Surrogate-model predictions

formula & functional & remark & work of separation [J/m²] \\
\hline
cubic Sc$_3$InN(111) deposited on cubic Yb(110) & ML-r²SCAN+rVV10 & - & 2.02 \\
F-43m SiC(100) on Fm-3m NaBr(100) & ML-r²SCAN+rVV10 & - & 1.07 \\
cubic BaMoO$_3$(110) deposited on tetragonal TlInSe$_2$(211) & ML-r²SCAN+rVV10 & this method failed a lab check: work of separation & 0.84 \\
cubic LuPd(100) deposited on orthorhombic Ti$_6$Ge$_5$(010) & ML-r²SCAN+rVV10 & - & 2.87 \\